# Predictions of a model fitted to DFT for known or invented materials (not calculations)

formula & symmetry & theory & result \\
\hline
LiTaFeGe & F-43m & ML-r²SCAN & orientation-averaged linear expansion coefficient α(300 K) 8.1 ppm/K \\
Ta3AlSe2 & P63/mmc & ML-r²SCAN, quasi-harmonic to first order & average linear CTE at 300 K (r2SCAN) 8.6 ppm/K \\
orthorhombic Yb2Si5N8 & #31 & ML-r²SCAN, quasi-harmonic to first order & average linear CTE at 300 K (r2SCAN) 4.5 ppm/K \\
tetragonal CdFe2GeAs4 & #121 & ML-r²SCAN+rVV10, quasi-harmonic to first order & average linear CTE at 300 K (r2SCAN) 6.3 ppm/K \\
orthorhombic Ag3Ru3Au10 & #31 & ML-r²SCAN, quasi-harmonic to first order & average linear CTE at 300 K (r2SCAN) 15.2 ppm/K \\
BaAgSeF & P4/nmm & ML-r²SCAN & orientation-averaged linear expansion coefficient α(300 K) 20.9 ppm/K \\
tetragonal BaNb2S2 & #141 & ML-r²SCAN+rVV10 & orientation-averaged linear expansion coefficient α(300 K) 8.3 ppm/K \\
orthorhombic Fe2BIr10Pt2 & #58 & ML-r²SCAN & orientation-averaged linear expansion coefficient α(300 K) 7.4 ppm/K \\
hexagonal Li26CuBi9 & #193 & ML-r²SCAN+rVV10, quasi-harmonic to first order & average linear CTE at 300 K (r2SCAN) 23.7 ppm/K \\
tetragonal Rb2ZnTe2 & #132 & ML-r²SCAN+rVV10, quasi-harmonic to first order & average linear CTE at 300 K (r2SCAN) 24.5 ppm/K \\
orthorhombic Na3GaO26 & #44 & ML-r²SCAN, quasi-harmonic to first order & average linear CTE at 300 K (r2SCAN) 36.0 ppm/K \\
rhombohedral Na6NpO6 & #148 & ML-r²SCAN & orientation-averaged linear expansion coefficient α(300 K) 21.1 ppm/K \\
monoclinic NaLa2LuSi2O8F2 & #4 & ML-r²SCAN, quasi-harmonic to first order & average linear CTE at 300 K (r2SCAN) 9.2 ppm/K \\
TaIrTe & F-43m & ML-r²SCAN, quasi-harmonic to first order & average linear CTE at 300 K (r2SCAN) 6.4 ppm/K \\
orthorhombic Ba2OsO3N & #63 & ML-r²SCAN, quasi-harmonic to first order & average linear CTE at 300 K (r2SCAN) 9.3 ppm/K \\
monoclinic bismuth orthoniobate (BiNbO4) & #5 & ML-r²SCAN & orientation-averaged linear expansion coefficient α(300 K) 10.1 ppm/K \\